crystal, space group, functional, R (below Eg)
CuCoP₂O₇, P1, ML-HSE06, 0.078
Ag₅SbTe₄, Cmc2₁, ML-HSE06, 0.311
BaSr₃Co₄AgF₁₈, Pnma, ML-r2SCAN+U and HSE06, 0.0507
NASICON-type KZr₂(PO₄)₃, -, ML-HSE06, 0.0591
Ba3AlGeO8, Pnma, ML-r2SCAN, 0.093
Ba₃CrO₆, Cmc2₁, ML-HSE06, 0.095
AcTaO₄, C2/c, ML-r2SCAN, 0.115
KMnF₃, Imma, ML-r2SCAN+U and HSE06, 0.0360
Ba₂As₆O₁₁, P1, ML-r2SCAN, 0.095
Na₃CuFe₂O₆, C2/m, ML-r2SCAN+U and HSE06, 0.140
PaUO₃, Pnma, ML-HSE06, 0.267
Sr₃CdO₄, P4/mmm, ML-HSE06, 0.105
LaCuOSe, P4/nmm, ML-HSE06, 0.189
GeAs₂, P2₁/c, ML-HSE06, 0.292
TlMnF₃, Pnma, ML-HSE06, 0.072
Na₃InP₂, Ibam, ML-HSE06, 0.193